# A fitted model's guesses

Crystal, Method, Free energy of segregation to grain boundaries [eV]
Ta with Bi in solid solution (900 K), ML-r²SCAN, -0.69
Ca in Ni at 850 K, ML-r²SCAN, -1.59
Ag with Zn in solid solution (700 K), ML-r²SCAN, -0.14
Rh with Hf in solid solution (550 K), ML-r²SCAN, -0.36